# Values estimated by a neural network for materials that may not exist

When the (010) face of monoclinic MgAl3GeN5 in Pc, monoclinic is calculated with ML-DFT-r2SCAN, the surface energy per unit area is 2.11 J/m2.
When the (101) surface of ScPdPt2 in P4/mmm is calculated with ML-DFT-r2SCAN, the surface energy per unit area is 2.07 J/m2.
When the (101) surface of Sm6Hf4Si15Ge5 in Imm2 is calculated with ML-DFT-r2SCAN, the surface energy per unit area is 1.16 J/m2.
When the (001) face of tetragonal HfVGe in P4/nmm, tetragonal is calculated with ML-DFT-r2SCAN, the surface energy per unit area is 2.32 J/m2.
When the (112) face of tetragonal PrHg6 in P4/mmm, tetragonal is calculated with ML-DFT-r2SCAN, the surface energy per unit area is 0.49 J/m2.
When the (001) face of monoclinic Cu3Co2S5 in P2_1, monoclinic is calculated with ML-DFT-r2SCAN, the surface energy per unit area is 0.53 J/m2.
We ran ML-DFT-r2SCAN on the (11-1) face of monoclinic SrMg3PbN4 in C2/c, monoclinic and found that its surface energy per unit area is 1.08 J/m2.
When the (041) face of orthorhombic BaSc4O6 in Cmcm, orthorhombic is calculated with ML-DFT-r2SCAN, the surface energy per unit area is 0.91 J/m2.
When the (112) face of tetragonal Y5RhS4 in I4/mmm, tetragonal is calculated with ML-DFT-r2SCAN, the surface energy per unit area is 0.83 J/m2.
When the (100) face of triclinic Ca3Y2Sb4 in P-1, triclinic is calculated with ML-r2SCAN+rVV10, the surface energy per unit area is 0.69 J/m2.
We ran ML-DFT-r2SCAN on the (101) face of orthorhombic SmReCo in Imma, orthorhombic and found that its surface energy per unit area is 1.66 J/m2.
We ran ML-DFT-r2SCAN on the (021) face of orthorhombic Fe3IrAl4 in Cmmm, orthorhombic and found that its surface energy per unit area is 2.09 J/m2.
We ran ML-DFT-r2SCAN on the (0001) face of rhombohedral Cd3TeO6 in R-3, rhombohedral and found that its surface energy per unit area is 0.81 J/m2.
We ran ML-DFT-r2SCAN on the (11-1) face of monoclinic Gd2O2(TeO3) in P2_1/c, monoclinic and found that its surface energy per unit area is 0.64 J/m2.
We ran ML-DFT-r2SCAN on the (101) surface of Ge(TeO3)2 in P21/c and found that its surface energy per unit area is 0.62 J/m2.
When the (13-3) face of monoclinic AuGaSe2 in Cc, monoclinic is calculated with ML-r2SCAN+rVV10, the surface energy per unit area is 0.49 J/m2.